* GdNaRb₂Cl₆ (space group P-43m, no. 215): ML-r²SCAN+rVV10 formation energy with SOC -2.43 eV per atom
* Pt₂Ge₃ (space group R-3m, no. 166): ML-r²SCAN+rVV10 formation energy with SOC -0.30 eV per atom
* AuHfGa₃ (space group P2₁/m, no. 11): ML-r2SCAN meta-GGA formation energy with SOC -0.34 eV per atom
* Y8AuGa5 (space group I-4): ML-r2SCAN meta-GGA formation energy with SOC -0.66 eV per atom